Rough figures, taken from calculations and perturbed at random

## 3C-SiC, Al on Si's site next to Al on Si's site
approximate HSE06 results
binding energy (positive if they attract) (Al_Si(-1) + Al_Si(-1) → Al_Si–Al_Si(-2)): -0.33 eV

## ZB GaAs, Ga atom occupying an As site next to Zn replacing a Ga atom
approximate HSE06 results
binding energy with the Fermi level at the valence band's top: 0.75 eV